Surrogate-model predictions

Q: What does surrogate HSE06 give for the Lu_Mg-Mn_i pair in MgO in Fm-3m?
A: The binding energy of the pair in charge state +2 is -0.32 eV.

Q: What does ML-predicted HSE06 give for O substituting for Si next to the Mn_i defect in zinc-blende SiGe (an ordered alloy)?
A: The binding energy of the complex formed via O_Si(0) + Mn_i(+1) → O_Si–Mn_i(+1) is 1.52 eV.